melt-quenched amorphous Ge13Se68Te19 / ML-r²SCAN+D3 (remark: a learned potential made the glass) / estimated Eg (without band tails): 1.4 eV
amorphous Ge26Sb8Te49Se17 / ML-HSE06 (remark: a learned potential made the glass) / estimated Eg (without band tails): 1.4 eV
amorphous Y43Si30Sr15Ti12 oxide / ML-r2SCAN (remark: a learned potential made the glass) / estimated electronic gap counting tail states: 3.6 eV
amorphous Ta42Y31Si27 oxide / ML-HSE06 (remark: a learned potential made the glass) / estimated electronic gap counting tail states: 5.0 eV
melt-quenched amorphous 91.5SiO2–6.4Y2O3–2.1SrO (mol%) / ML-r2SCAN (remark: a learned potential made the glass) / estimated electronic gap counting tail states: 4.8 eV
melt-quenched amorphous Sb31Ga11Te58 / ML-r²SCAN+D3 (remark: a learned potential made the glass) / estimated Eg (without band tails): 1.0 eV
amorphous Ge18Si12Te70 / ML-HSE06 (remark: a learned potential made the glass) / estimated Eg (without band tails): 1.4 eV
melt-quenched amorphous 46.8CaO–39.4SiO2–6.4Al2O3–7.4TiO2 (mol%) / ML-HSE06 (remark: a learned potential made the glass) / estimated electronic gap counting tail states: 5.0 eV
melt-quenched amorphous 52.1La2O3–34.7SiO2–13.2Al2O3 (mol%) / ML-r2SCAN (remark: a learned potential made the glass) / estimated electronic gap counting tail states: 4.2 eV
melt-quenched amorphous As26Si14Ge5Se55 / ML-HSE06 (remark: a learned potential made the glass) / estimated Eg (without band tails): 2.4 eV
melt-quenched amorphous Al0.74Si0.22Ti0.04O1.465N0.11 / ML-HSE06 (remark: a learned potential made the glass) / estimated electronic gap counting tail states: 4.1 eV
melt-quenched amorphous Si0.52Y0.4Ti0.08O0.957N0.562 / ML-HSE06 (remark: a learned potential made the glass) / estimated electronic gap counting tail states: 3.5 eV
melt-quenched amorphous 87.8SiO2–5.8Al2O3–6.3SrO (mol%) / ML-HSE06 (remark: a learned potential made the glass) / estimated electronic gap counting tail states: 5.8 eV
amorphous Si35Ge14Te51 / ML-r²SCAN+D3 (remark: a learned potential made the glass) / estimated Eg (without band tails): 1.2 eV
amorphous Si77Sc23 oxynitride with 9% N / ML-r2SCAN (remark: a learned potential made the glass) / estimated electronic gap counting tail states: 3.7 eV
melt-quenched amorphous As27Se8Te65 / ML-r²SCAN+D3 (remark: a learned potential made the glass) / estimated Eg (without band tails): 1.0 eV